Surrogate-model predictions for possibly hypothetical materials (not first-principles results).

We ran ML-r2SCAN on neutral v_Co in V4Co2As in Fd-3m (cobalt chemical potential at its upper limit) and found that its defect formation enthalpy ΔH_f is 1.35 eV.